Formula & Space group & Theory & Result \\
\hline
YB$_{2}$/Ga$_{2}$AsSb(001) interface & - & ML-r²SCAN & energy per unit interface area 0.34 J/m² \\
Tl2Mn3F8 & C2/m & ML-r2SCAN+U and HSE06 & static relative permittivity 9.2 \\